# Machine-learning estimates for possibly hypothetical materials (not simulated directly)

We ran an ML model of a dielectric-dependent hybrid + spin-orbit coupling on the PbZrxSn1−xO3 (x = 0.75)/BiInxY1−xO3 (x = 0.5) heterojunction, strained to CaZrO3 (001) (remark: this method failed a lab check) and found that its electron barrier from the first layer into the second is 0.78 eV. We ran an ML model of a dielectric-dependent hybrid + spin-orbit coupling on the β-(AlxGa1−x)2O3 (x = 0.75)/β-(AlxIn1−x)2O3 (x = 0.75) heterojunction, strained to β-Al0.5Ga1.5O3 (−201) (remark: this method failed a lab check) and found that its electron barrier from the first layer into the second is -0.30 eV. When the SrSnxTi1−xO3 (x = 0.75)/KTaO3 heterojunction, strained to CaZr0.5Sn0.5O3 (001) is calculated with an ML model of a dielectric-dependent hybrid + spin-orbit coupling (remark: this method failed a lab check), the electron barrier from the first layer into the second is -1.25 eV. When β-Al1.5In0.5O3/β-AlGaO3 on β-Al0.75In0.25GaO3(001) is calculated with an ML model of a dielectric-dependent hybrid + spin-orbit coupling (remark: this method failed a lab check), the electron barrier from the first layer into the second is 0.08 eV. We ran an ML model of a dielectric-dependent hybrid + spin-orbit coupling on β-Al1.25Ga0.75O3/β-Al1.5Ga0.5O3 on β-Ga2O3(010) (remark: this method failed a lab check) and found that its electron barrier from the first layer into the second is 0.18 eV. When the Ba0.5Pb0.5Hf0.75Ge0.25O3/KTaxNb1−xO3 (x = 0.75) heterojunction, strained to PrScO3 (001) is calculated with an ML model of a dielectric-dependent hybrid + spin-orbit coupling (remark: this method failed a lab check), the electron barrier from the first layer into the second is -1.48 eV. We ran an ML model of a dielectric-dependent hybrid + spin-orbit coupling on Ba0.5Sr0.5TiO3/BaGeO3 on CaSnO3(001) (remark: this method failed a lab check) and found that its electron barrier from the first layer into the second is -1.60 eV. When β-Al0.25In0.5Ga1.25O3/β-Al0.25Ga1.75O3 on β-Al0.25Ga1.75O3(001) is calculated with an ML model of a dielectric-dependent hybrid + spin-orbit coupling (remark: this method failed a lab check), the electron barrier from the first layer into the second is 0.42 eV. We ran an ML model of a dielectric-dependent hybrid + spin-orbit coupling on the β-(InxGa1−x)2O3 (x = 0.125)/β-(AlxGa1−x)2O3 (x = 0.625) heterojunction, strained to β-In0.25Ga1.75O3 (−201) (remark: this method failed a lab check) and found that its electron barrier from the first layer into the second is 0.98 eV. When β-Al0.5In0.25Ga1.25O3/β-AlGaO3 on β-AlGaO3(001) is calculated with an ML model of a dielectric-dependent hybrid + spin-orbit coupling (remark: this method failed a lab check), the electron barrier from the first layer into the second is 0.84 eV. We ran an ML model of a dielectric-dependent hybrid + spin-orbit coupling on the β-Al1.25In0.25Ga0.5O3/β-(AlxIn1−x)2O3 (x = 0.75) heterojunction, strained to β-Al0.5In0.5GaO3 (010) (remark: this method failed a lab check) and found that its electron barrier from the first layer into the second is 0.11 eV. We ran an ML model of a dielectric-dependent hybrid + spin-orbit coupling on the BaTiO3/YInO3 heterojunction, strained to La0.5Bi0.5LuO3 (001) (remark: this method failed a lab check) and found that its electron barrier from the first layer into the second is 1.33 eV. We ran an ML model of a dielectric-dependent hybrid + spin-orbit coupling on β-Ga2O3/β-Al0.75In0.5Ga0.75O3 on β-Ga2O3(010) (remark: this method failed a lab check) and found that its electron barrier from the first layer into the second is -0.04 eV. We ran an ML model of a dielectric-dependent hybrid + spin-orbit coupling on the BaSnxTi1−xO3 (x = 0.25)/K0.5Ag0.5Ta0.5Nb0.5O3 heterojunction, strained to Ba0.5Sr0.5Hf0.75Ti0.25O3 (001) (remark: this method failed a lab check) and found that its electron barrier from the first layer into the second is -0.10 eV. When Ca0.5Pb0.5Zr0.75Sn0.25O3/Ba0.5Sr0.5ZrO3 on LaScO3(001) is calculated with an ML model of a dielectric-dependent hybrid + spin-orbit coupling (remark: this method failed a lab check), the electron barrier from the first layer into the second is -0.28 eV. When the LaScxY1−xO3 (x = 0.75)/KTaO3 heterojunction, strained to LaScO3 (001) is calculated with an ML model of a dielectric-dependent hybrid + spin-orbit coupling (remark: this method failed a lab check), the electron barrier from the first layer into the second is -2.63 eV. When BaZr0.25Ti0.75O3/CaHfO3 on NdGaO3(001) is calculated with an ML model of a dielectric-dependent hybrid + spin-orbit coupling (remark: this method failed a lab check), the electron barrier from the first layer into the second is 2.90 eV. We ran an ML model of a dielectric-dependent hybrid + spin-orbit coupling on the BaxPb1−xTiO3 (x = 0.5)/SrZrxHf1−xO3 (x = 0.5) heterojunction, strained to SrTiO3 (001) (remark: this method failed a lab check) and found that its electron barrier from the first layer into the second is 2.17 eV. When the PbSnxTi1−xO3 (x = 0.5)/PbHfxTi1−xO3 (x = 0.5) heterojunction, strained to CaZrO3 (001) is calculated with an ML model of a dielectric-dependent hybrid + spin-orbit coupling (remark: this method failed a lab check), the electron barrier from the first layer into the second is 0.20 eV. When β-Al0.75Ga1.25O3/β-Al1.25Ga0.75O3 on β-Al1.25Ga0.75O3(010) is calculated with an ML model of a dielectric-dependent hybrid + spin-orbit coupling (remark: this method failed a lab check), the electron barrier from the first layer into the second is 0.55 eV. When the LaInO3/SrHfO3 heterojunction, strained to La0.5Y0.5ScO3 (001) is calculated with an ML model of a dielectric-dependent hybrid + spin-orbit coupling (remark: this method failed a lab check), the electron barrier from the first layer into the second is 0.71 eV. When β-Al1.25In0.5Ga0.25O3/β-Al1.5Ga0.5O3 on β-In0.25Ga1.75O3(010) is calculated with an ML model of a dielectric-dependent hybrid + spin-orbit coupling (remark: this method failed a lab check), the electron barrier from the first layer into the second is 0.93 eV. We ran an ML model of a dielectric-dependent hybrid + spin-orbit coupling on BaTiO3/LaAlO3 on BaTiO3(001) (remark: this method failed a lab check) and found that its electron barrier from the first layer into the second is 1.89 eV. We ran an ML model of a dielectric-dependent hybrid + spin-orbit coupling on the β-AlxIn1−xGaO3 (x = 0.5)/β-AlGaO3 heterojunction, strained to β-Al0.25Ga1.75O3 (001) (remark: this method failed a lab check) and found that its electron barrier from the first layer into the second is 0.98 eV.